Calculated results with some random noise added

crystal & symmetry & case & theory & remark & result \\
\hline
zinc blende GaAs & F-43m, #216 & substitutional magnesium on the gallium site adjacent to a gallium vacancy & approximate hybrid DFT (HSE06) & Mg_Ga–v_Ga can rearrange into a lower defect & transition level below conduction band (-2/-3) 0.39 eV \\
monoclinic ZrO2 & P21/c & C on O's site next to Ta on Zr's site & approximate hybrid DFT (HSE06) & the host may rearrange around C_O–Ta_Zr(+7); C_O–Ta_Zr(+7) may not be converged & transition level below conduction band (+7/+5) 3.54 eV \\
4H-SiC & - & substitutional chlorine on the carbon site adjacent to oxygen at an interstitial site & approximate hybrid DFT (HSE06) & - & transition level below conduction band (+3/+1) 2.75 eV \\
β-Si3N4 & - & substitutional magnesium on the silicon site & approximate hybrid DFT (HSE06) & - & transition level below conduction band (-1/-2) 4.08 eV \\
rutile (TiO2) & - & substitutional gallium on the titanium site adjacent to substitutional gallium on the titanium site & approximate hybrid DFT (HSE06) & sensitive to the host's soft mode; Ga_Ti–Ga_Ti can rearrange into a lower defect & transition level below conduction band (0/-2) 3.59 eV \\
alpha-Al2O3 & R-3c, #167 & substitutional gallium on the aluminum site adjacent to an oxygen vacancy & approximate hybrid DFT (HSE06) & - & transition level below conduction band (0/-1) 0.91 eV \\